Machine-learning estimates, not calculations

NiSi(111)/Nb5B6(010) junction | estimated r2SCAN+rVV10 | ideal work of separation (W_sep) 4.76 J m-2
NdPt2(110)/ZrRu(100) junction | estimated r2SCAN+rVV10 | ideal work of separation (W_sep) 4.07 J m-2
Cu3Au(111)–MoSi2(101) (molybdenum disilicide structure) interface | estimated r2SCAN+rVV10 (remark: this method has passed no lab check, and failed one on pairs that react) | separation work 3.15 J m-2
Tm(10-11)/SrZn2P2(0001) junction | estimated r2SCAN+rVV10 (remark: this method failed a lab check: work of separation) | ideal work of separation (W_sep) 2.31 J m-2
CaZn2P2(10-11)/CuSbS2(001) junction | estimated r2SCAN+rVV10 | ideal work of separation (W_sep) 0.57 J m-2
P63/mmc Tl(0001) on F-43m AlP(110) | estimated r2SCAN+rVV10 (remark: this method failed a lab check: work of separation) | ideal work of separation (W_sep) 0.52 J m-2
I4/mmm TiGa3(001) on Fm-3m Ni(100) | estimated r2SCAN+rVV10 | ideal work of separation (W_sep) 4.22 J m-2
I4/mcm CoSn2(101) on I-42d CuAlSe2(101) | estimated r2SCAN+rVV10 (remark: this method failed a lab check: work of separation) | ideal work of separation (W_sep) 0.68 J m-2
ZrMo2(100)/SrRuO3(010) junction | estimated r2SCAN+rVV10 | ideal work of separation (W_sep) 5.46 J m-2
Ti2O(0001)/SmSI(0001) junction | estimated r2SCAN+rVV10 (remark: this method failed a lab check: work of separation) | ideal work of separation (W_sep) 1.25 J m-2
Re(0001)/Rb2PtS2(011) junction | estimated r2SCAN+rVV10 (remark: this method failed a lab check: work of separation) | ideal work of separation (W_sep) 0.99 J m-2
TaNi3(010)/ZnTe(110) junction | estimated r2SCAN+rVV10 (remark: this method failed a lab check: work of separation) | ideal work of separation (W_sep) 2.23 J m-2
I4/mcm V5Si3(101) on R-3c Al2O3(01-12) | estimated r2SCAN+rVV10 (remark: this method failed a lab check: work of separation) | ideal work of separation (W_sep) 2.13 J m-2
Hf5Te4(110)/NbSe2(0001) junction | estimated r2SCAN+rVV10 | ideal work of separation (W_sep) 0.97 J m-2
Rh2P(100)/La2BiO2(103) junction | estimated r2SCAN+rVV10 | ideal work of separation (W_sep) 2.39 J m-2
Mo3Ge(100)/Sr3Ti2O7(001) junction | estimated r2SCAN+rVV10 (remark: this method failed a lab check: work of separation) | ideal work of separation (W_sep) 1.5 J m-2
BeTe(110)/NaI(110) junction | estimated r2SCAN+rVV10 | ideal work of separation (W_sep) 0.2 J m-2
HfB2(11-20)/NiSi2(111) junction | estimated r2SCAN+rVV10 | ideal work of separation (W_sep) 2.95 J m-2
Ni3B(010)/TiC(100) junction | estimated r2SCAN+rVV10 | ideal work of separation (W_sep) 3.62 J m-2
LaMg(110)/Gd2O3(110) junction | estimated r2SCAN+rVV10 (remark: this method failed a lab check: work of separation) | ideal work of separation (W_sep) 2.1 J m-2
Ag(001)–LaAlO3(10−14) (rhombohedral perovskite structure) interface | estimated r2SCAN+rVV10 (remark: this method failed a lab check: a work of adhesion's change between two substrates) | separation work 0.81 J m-2
Nb3Pt(110)/Ba2ZnBi2(110) junction | estimated r2SCAN+rVV10 (remark: this method failed a lab check: work of separation) | ideal work of separation (W_sep) 1.58 J m-2
MnPt(101)/Na4OI2(001) junction | estimated r2SCAN+rVV10 (remark: this method failed a lab check: work of separation) | ideal work of separation (W_sep) 0.5 J m-2
InTe(111)/NbPd3(112) junction | estimated r2SCAN+rVV10 | ideal work of separation (W_sep) 2.13 J m-2